Estimated by a model fitted to DFT

rhombohedral RbLaS2 (0001)/orthorhombic Au2O3 (110) stack by ML-r2SCAN+rVV10 → work of separation 1.32 J/m²
C40 TaGe2 (10-11)/monoclinic As2Te3 (001) stack by ML-r2SCAN+rVV10 (remark: this method failed a lab check: work of separation) → work of separation 1.13 J/m²
hexagonal Ru (0001)/antiperovskite Ti3InN (100) stack by ML-r2SCAN+rVV10 → work of separation 4.53 J/m²
monoclinic SrBi2O4 (100)/CsCl-type TlCl (110) stack by ML-r2SCAN+rVV10 → work of separation 0.34 J/m²
cubic LuRh2 (110)/tetragonal ZnGeP2 (110) stack by ML-r2SCAN+rVV10 (remark: this method failed a lab check: work of separation) → work of separation 3.06 J/m²
orthorhombic Si2N2O (110)/orthorhombic Ca2Si (001) stack by ML-r2SCAN+rVV10 → work of separation 2.14 J/m²
cubic Mo3Si (100)/monoclinic ScNbO4 (110) stack by ML-r2SCAN+rVV10 (remark: this method failed a lab check: work of separation) → work of separation 1.94 J/m²
Hf(0001) on WO3(001) (monoclinic tungsten trioxide structure) by ML-r2SCAN+rVV10 (remark: this method failed a lab check: a work of adhesion's change between two substrates) → work of separation 3.23 J/m²
R-3c Ti2O3(11-20) on R-3m Y2C(0001) by ML-r2SCAN+rVV10 → work of separation 2.08 J/m²
hcp Lu (10-10)/hexagonal La (0001) stack by ML-r2SCAN+rVV10 → work of separation 2.14 J/m²
tetragonal Mn3Ga (001)/fcc Al (110) stack by ML-r2SCAN+rVV10 → work of separation 3.27 J/m²
WC-type MoP (0001)/cubic ScPt3 (110) stack by ML-r2SCAN+rVV10 → work of separation 4.94 J/m²
monoclinic Ni3Sn4 (100)/cubic ScAs (100) stack by ML-r2SCAN+rVV10 → work of separation 1.96 J/m²
Rh (001)/Mo-terminated rhombohedral MoB2-structured MoB2 (0001) interface by ML-r2SCAN+rVV10 (remark: this method has passed no lab check, and failed one on pairs that react) → work of separation 6.06 J/m²
bcc W (110)/M'-GdTaO4 (001) stack by ML-r2SCAN+rVV10 (remark: this method failed a lab check: work of separation) → work of separation 1.86 J/m²
La (111)/aluminium diboride-structured ScB2 (10−11) interface by ML-r2SCAN+rVV10 (remark: this method has passed no lab check, and failed one on pairs that react) → work of separation 2.37 J/m²